Machine-learning estimates, not calculations

ML-estimated HSE06 predicts that aluminum at the silicon position adjacent to nickel at the carbon position (Al_Si–Ni_C) in 4H-SiC (space group P63mc, hexagonal) has a pairing energy for n-type limit, EF = Ec (positive = bound) of -0.9 eV. ML-predicted HSE06 predicts that tungsten hopping between interstitial positions in AlAs (q = +2) has a migration barrier of 1.5 eV. ML-r²SCAN predicts that boron hopping between interstitial positions in tetragonal GeO2 (space group P42/mnm, tetragonal) (rutile, q = +3) has a migration barrier of 1.04 eV. estimated r²SCAN predicts that bromine hopping between interstitial positions in hexagonal WS2 (space group P63/mmc, hexagonal) (bulk 2H, q = +3) has a migration barrier of 1.2 eV. ML-predicted HSE06 gives an oxygen vacancy adjacent to interstitial cobalt (V_O–Co_i) in bromellite (BeO) a pairing energy for neutral pair from neutral constituents (positive = bound) of 2.45 eV. ML-predicted HSE06 gives La on Zr's site next to interstitial Cr in monoclinic ZrO2 (space group P21/c) (remark: shallow levels aren't counted) an E_CBM - E(2+/+) of 3.11 eV. ML-HSE06 gives Fe on In's site next to Hf on In's site in bixbyite In2O3 (space group Ia-3) a pairing energy for (Fe_In-Hf_In) (q = +1) from Fe_In (q = 0) + Hf_In (q = +1) (positive = bound) of 0.08 eV. surrogate HSE06 predicts that Al on Ti's site next to C on Sr's site in tetragonal SrTiO3 (space group I4/mcm) has a pairing energy for Fermi level at the host's own trapped hole's level (positive = bound) of 0.41 eV.